Surrogate-model predictions for materials that may not exist (not calculations)

ferroelectric orthorhombic zirconium(IV) oxide, Ga(Zr) | ML-r²SCAN with HSE06 band edges (remark: further charges may be stable) | transition level above valence band (0/-1) 0.98 eV
Pb₈H₅BrO₄ in P-1, no. 2 | ML-r²SCAN+rVV10 | hole mass 1.39 m_e
AuRh₂P₃ in Imm2, no. 44, (132) face | ML-DFT (r2SCAN) | work function 5.11 eV
amorphous Pb55Ti27La10W8 oxide | ML-r²SCAN+rVV10 (remark: a learned potential made the glass) | formation energy -2.32 eV/atom